| crystal | space group | system | theory | result |
|---|---|---|---|---|
| AgInTa3 | Cmcm | - | ML-r2SCAN meta-GGA | width of hyperbolic range 0.00 eV |
| Zr3NbO8 | R-3m | - | ML-r2SCAN+rVV10 | rms Fermi velocity 2.2 ×10⁵ m/s |
| Y4RhGa12 | Im-3m | - | ML-r2SCAN meta-GGA | elastic constant (C12) 49 GPa |
| BPO | Pnma | evaluated at temperature T = 300 K | ML-r2SCAN meta-GGA | isochoric heat capacity 1.8 MJ/(m³ K) |